Surrogate-model predictions for possibly hypothetical materials (not calculations).

1. NbPd2Se3 in bilayer form: ML-r2SCAN+rVV10 (remark: this method failed a lab check) energy per unit area required to separate the layers 0.380 J m⁻²
2. WSSe in bilayer form: ML-r2SCAN+rVV10 (remark: this method failed a lab check) energy per unit area required to separate the layers 0.353 J m⁻²